compound & space group & theory & lowest plasmon energy [eV] \\
\hline
tetragonal Ni3P8Zr4 & P-4m2 & ML-r2SCAN & 20 \\
LaIrCuSb5 & Imm2 & ML-r2SCAN & 15 \\
orthorhombic AlFV3Y & Cmcm & ML-r2SCAN & 15 \\
orthorhombic BiCGeY4 & Cmcm & ML-r2SCAN & 14 \\